Surrogate-model predictions

crystal  theory  remark  ideal work of separation [J/m^2]
cadmium chloride (0001) [R-3m] deposited on aluminum fluoride (11-20) [R-3c]  ML-estimated r2SCAN+rVV10  -  0.14
copper(111) [Fm-3m] deposited on HfW2(100) [Fd-3m]  ML-estimated r2SCAN+rVV10  -  3.84
Pmc21 ScAlN2(100) [wurtzite (11-20)] on R-3m RbLuO2(0001)  ML-estimated r2SCAN+rVV10  -  0.62
molybdenum monoboride (001) [I4_1/amd] deposited on yttrium tetraboride (001) [P4/mbm]  ML-estimated r2SCAN+rVV10  -  3.16
Fd-3m C(111) on F-43m BN(111)B  ML-estimated r2SCAN+rVV10  -  4.7
tungsten mononitride (10-10) [P-6m2] deposited on ThCu2P2(0001) [P-3m1]  ML-estimated r2SCAN+rVV10  this method failed a lab check: work of separation  1
barium titanate (110) [P4mm] deposited on sodium chloride (100) [Fm-3m]  ML-estimated r2SCAN+rVV10  -  0.51
palladium monogermanide (101) [Pnma] deposited on palladium monosilicide (111) [Pnma]  ML-estimated r2SCAN+rVV10  -  2.32